Machine-learning estimates, not calculations

formula; method; remark; W_sep [J/m²]
Ni (001) bonded to Y2Si2O7 (111); estimated r2SCAN+rVV10; this method failed a lab check: a work of adhesion's change between two substrates; 1.22
Ti (10-10) (P6_3/mmc) on Mg (0001) (P6_3/mmc); estimated r2SCAN+rVV10; -; 2.38